Estimates for ideal, clean interfaces

{"compound": "Pm-3m LaZn(100) on F-43m ScPtSb(110)", "method": "estimated r2SCAN+rVV10", "remark": "this method failed a lab check: work of separation", "work of separation [J/m²]": 2.31}
{"compound": "Y2Si2O7(110) [C2/m]/LaOF(100) [P4/nmm]", "method": "estimated r2SCAN+rVV10", "work of separation [J/m²]": 1.53}
{"compound": "NdBO3(101) [Pnma]/CaGe2O5(100) [P-1]", "method": "estimated r2SCAN+rVV10", "work of separation [J/m²]": 1.12}
{"compound": "V3B2(201) [P4/mbm]/NiFe2O4(100) [Imma] [spinel (110)]", "method": "estimated r2SCAN+rVV10", "remark": "this method failed a lab check: work of separation", "work of separation [J/m²]": 3.13}
{"compound": "I-42m Cu2HgGeS4(110) on F-43m InAs(110)", "method": "estimated r2SCAN+rVV10", "work of separation [J/m²]": 0.95}
{"compound": "MnP-structured NiSi(111) covered by Mg(0001)", "method": "estimated r2SCAN+rVV10", "remark": "this method has passed no lab check, and failed one on pairs that react", "work of separation [J/m²]": 2.29}
{"compound": "InTe(100) [Fm-3m]/CaSO4(010) [Cmcm]", "method": "estimated r2SCAN+rVV10", "remark": "this method failed a lab check: work of separation", "work of separation [J/m²]": 0.25}
{"compound": "Pd(110) [Fm-3m]/Ti2N(110) [P42/mnm]", "method": "estimated r2SCAN+rVV10", "work of separation [J/m²]": 5.66}
{"compound": "SrSnO3(010) [Pnma]/Sr3Ti2O7(001) [I4/mmm]", "method": "estimated r2SCAN+rVV10", "work of separation [J/m²]": 2.76}
{"compound": "P63/mmc RhTe(10-10) on Fm-3m ScSe(100)", "method": "estimated r2SCAN+rVV10", "work of separation [J/m²]": 1.13}
{"compound": "V8N(100) [P42/mnm]/AgLaOS(001) [P4/nmm]", "method": "estimated r2SCAN+rVV10", "remark": "this method failed a lab check: work of separation", "work of separation [J/m²]": 2.85}
{"compound": "Pm-3n Mo3Ge(100) on F-43m BeS(100)", "method": "estimated r2SCAN+rVV10", "remark": "this method failed a lab check: work of separation", "work of separation [J/m²]": 2.44}
{"compound": "Ag3Sn(001) [Pmmn]/Pt(100) [Fm-3m]", "method": "estimated r2SCAN+rVV10", "work of separation [J/m²]": 3.19}
{"compound": "Sr3GeO(100) [Pnma]/LaOF(100) [P4/nmm]", "method": "estimated r2SCAN+rVV10", "work of separation [J/m²]": 1.32}
{"compound": "Co2MnGa(110) [Fm-3m]/HfSiO4(101) [I41/amd]", "method": "estimated r2SCAN+rVV10", "remark": "this method failed a lab check: work of separation", "work of separation [J/m²]": 1.29}
{"compound": "P6322 Ni3N(10-11) on I4122 CdAs2(110)", "method": "estimated r2SCAN+rVV10", "remark": "this method failed a lab check: work of separation", "work of separation [J/m²]": 2.75}
{"compound": "ZrSi2(001) [Cmcm]/Ba2NF(01-12) [R-3m]", "method": "estimated r2SCAN+rVV10", "remark": "this method failed a lab check: work of separation", "work of separation [J/m²]": 0.53}
{"compound": "PdCu3(100) [Pm-3m]/As2Te3(001) [C2/m]", "method": "estimated r2SCAN+rVV10", "remark": "this method failed a lab check: work of separation", "work of separation [J/m²]": 1.66}
{"compound": "P6422 TaSi2(0001) on Pm-3m SrHg(110)", "method": "estimated r2SCAN+rVV10", "work of separation [J/m²]": 2.03}
{"compound": "Pnma PtSi(011) on P63/mmc AuSn(10-11)", "method": "estimated r2SCAN+rVV10", "work of separation [J/m²]": 1.75}
{"compound": "Ta3B2(100) [P4/mbm]/NiF2(110) [P42/mnm]", "method": "estimated r2SCAN+rVV10", "remark": "this method failed a lab check: work of separation", "work of separation [J/m²]": 1.41}
{"compound": "Nb2AlC(0001) [P63/mmc]/KCuO2(010) [Cmcm]", "method": "estimated r2SCAN+rVV10", "remark": "this method failed a lab check: work of separation", "work of separation [J/m²]": 0.4}
{"compound": "Nb(110) [Im-3m]/K(100) [Im-3m]", "method": "estimated r2SCAN+rVV10", "work of separation [J/m²]": 0.78}
{"compound": "Fm-3m Ar(100) on P-3m1 Hf2N2S(01-11)", "method": "estimated r2SCAN+rVV10", "work of separation [J/m²]": 0.17}